These calculated values have been blurred a little, so none is exact.

For the interface of Zn0.0625Mg0.9375S0.875Se0.125 with Hg0.25Zn0.75S0.125Se0.875, (001) orientation, at the in-plane lattice constant of GaAs, approximate HSE06 + SOC gives the Ev(Zn0.0625Mg0.9375S0.875Se0.125) - Ev(Hg0.25Zn0.75S0.125Se0.875) as -1.5 eV.
Applied to the interface of In0.0625Al0.6875Ga0.25N with gallium nitride, (0001) orientation, at the in-plane lattice constant of GaN (remark: this method failed a lab check: barrier for holes), approximate HSE06 + SOC gives the Ev(In0.0625Al0.6875Ga0.25N) - Ev(GaN) as about -0.42 eV.
In the case of the interface of β-Al1.25Ga0.75O3 with β-Al0.25In0.5Ga1.25O3, (010) orientation, at the in-plane lattice constant of β-Ga2O3 (remark: this method failed a lab check: barrier for holes), the Ev(β-Al1.25Ga0.75O3) - Ev(β-Al0.25In0.5Ga1.25O3) from approximate dielectric-dependent hybrid + SOC is about -0.14 eV.
For reference, the approximate HSE06 + SOC Ev(Si0.875Ge0.0625Sn0.0625) - Ev(Si0.34375Ge0.65625) for Si0.875Ge0.0625Sn0.0625/Si0.34375Ge0.65625 on Si0.40625Ge0.59375(001) is -0.4 eV.
Going by approximate dielectric-dependent hybrid + SOC, the Ev(CaZrO3) - Ev(BaTiO3) for CaZrO3/BaTiO3 on SrTiO3(001) should be -0.73 eV.
In the approximate dielectric-dependent hybrid + SOC description of the interface of K0.5Na0.5Ta0.25Nb0.75O3 with sodium tantalate, (001) orientation, at the in-plane lattice constant of KNbO3, the Ev(K0.5Na0.5Ta0.25Nb0.75O3) - Ev(NaTaO3) is 0.1 eV.
